Surrogate-model predictions

Calculations on Pd(111) on C-ended Ti3AlC(001) (antiperovskite structure) with ML-estimated r²SCAN+rVV10 (remark: this method has passed no lab check, and failed one on pairs that react) yield a work of separation of 4.03 J/m².
Calculations on tetragonal NbP(001) with a cubic ZrRu(100) overlayer with ML-estimated r²SCAN+rVV10 yield a work of separation of 5.7 J/m².
Calculations on tetragonal Sr4P2O(110) with a tetragonal Hf2Si(101) overlayer with ML-estimated r²SCAN+rVV10 (remark: this method failed a lab check: work of separation) yield a work of separation of 1.16 J/m².
With ML-estimated r²SCAN+rVV10, we obtain for cubic CdS(111)A with a L10 NbIr(101) overlayer (remark: this method failed a lab check: work of separation) a work of separation of 1.74 J/m².